Approximate values: calculated results with some random noise added.

Approximate r2SCAN+rVV10 with HSE06 band edges valence band offset of BaTiO3 with respect to PbF2 for the BaTiO3(010) [Amm2]/PbF2(110) [Fm-3m] heterojunction: 1.50 eV.
The entry for the WSSe/PtSe2 vdW heterojunction records the approximate r2SCAN+rVV10 with HSE06 band edges conduction band offset of WSSe with respect to PtSe2 as about 0.80 eV.
The approximate DFT (r2SCAN) prediction for the unrelaxed Wad of crystalline MgTa on an a-Al2O3 substrate, with 7 O/nm² at the interface (remark: a learned potential made the glass) is 1.83 J m-2.
With the approximate hybrid DFT (HSE06) functional, the (3+/1+) CTL below the CBM for a defect pair of a missing oxygen atom and titanium on the gallium site (VO–TiGa) in beta-Ga2O3 works out to 1.43 eV.
For the LaOBr/Ca(OH)2 vdW heterojunction (remark: this method failed a lab check: barrier for holes), the valence band offset of Ca(OH)2 with respect to LaOBr at the approximate r2SCAN+rVV10 with HSE06 band edges level of theory is about 1.57 eV.
The segregation energy relative to bulk silicon that approximate DFT (r2SCAN) assigns to a substitutional Al impurity (Ge or Si site) at the Ge-on-Si(001) interface (1.69 x 10^14 cm^-2) is about -0.62 eV.
Approximate hybrid DFT (HSE06) puts the pairing energy (positive = bound) for neutral pair from neutral constituents for a defect pair of zirconium on the indium site and germanium on the indium site (ZrIn–GeIn) in bixbyite In2O3 at -0.37 eV.
What does approximate HSE06+SOC give for the conduction band offset of Si0.5Ge0.46875Sn0.03125 with respect to Ge of the Ge–Si0.5Ge0.46875Sn0.03125 heterointerface on a (110) Ge substrate? -0.22 eV.
For the pairing energy (positive = bound) for (Sn_Hf-Y_Hf)^{3-} formed from Sn_Hf^{2-} + Y_Hf^{1-} of a defect pair of yttrium on the hafnium site and tin on the hafnium site (YHf–SnHf) in monoclinic HfO2, approximate DFT (r2SCAN) yields -0.5 eV.
As for Be substituting for Al or In at the In0.5Al0.5As/InP(001) interface (1.43 x 10^14 cm^-2), the energy difference ΔE (Al site in the 2nd In0.5Al0.5As atomic plane minus main interfacial site) with approximate hybrid DFT (HSE06) comes out at about 0.04 eV.
Evaluating the hole Schottky barrier for Mg3La on a GaN(0001) substrate (remark: this method failed its lab check) with approximate r2SCAN with HSE06 band edges gives about 4.1 eV.
System: Al0.5Ga0.5As/GaAs0.9375Sb0.0625 on GaAs(001); functional: approximate HSE06+SOC; conduction band offset of GaAs0.9375Sb0.0625 with respect to Al0.5Ga0.5As: about -0.38 eV.
The approximate hybrid DFT (HSE06) result for the (0/1-) CTL below the CBM of a defect pair of a substitutional nitrogen atom and a substitutional indium atom (NSi–InSi) in c-Si (remark: at or just beyond a band edge in HSE06) is about -0.2 eV.
Next is a defect pair of sulfur on the oxygen site and hafnium on the silicon site (SO–HfSi) in alpha-quartz SiO2, where approximate hybrid DFT (HSE06) puts the pairing energy (positive = bound) for (Hf_Si-S_O)^{0} formed from Hf_Si^{0} + S_O^{0} at 0.05 eV.
We report the approximate hybrid DFT (HSE06) pairing energy (positive = bound) for n-type limit, EF = Ec for a defect pair of gallium on the aluminum site and fluorine on the oxygen site (GaAl–FO) in α-Al2O3 (R-3c) (remark: some electrons of Ga_Al(-2) may be the host's own) as 1.13 eV.
This section concerns S in place of Ge or Si at the interface of Si0.5Ge0.5 on Si(111) (0.65×10¹⁴ per cm²) (remark: the alloy is an ordered stand-in), whose segregation energy relative to bulk silicon in approximate DFT (r2SCAN) is about 0.03 eV.
System: a defect pair of zirconium on the silicon site and zirconium on the silicon site (ZrSi–ZrSi) in low quartz (SiO2); functional: approximate PBE0; (0/1-) CTL above the VBM: about 7.50 eV.
Approximate DFT (r2SCAN) | a defect pair of magnesium on the aluminum site and carbon on the nitrogen site (MgAl–CN) in w-AlN (remark: C_N–Mg_Al(+4) can rearrange into a lower defect; C_N–Mg_Al(+4) may not be converged) | metastable (4+/3+) CTL above the VBM | about 0.7 eV
